Estimated by a model fitted to DFT

Formula	Case	Theory	Remark	Result
monoclinic ZrO2	1NN complex of one Ca atom in place of a host Zr atom with a single Be interstitial	estimated HSE06	shallow levels aren't counted	transition level above valence band (0/-2) 4.75 eV
orthorhombic Si2N2O	W_Si-Co_i complex	ML-estimated HSE06	shallow levels aren't counted	thermodynamic charge transition level (+2/+1) from the valence band 1.87 eV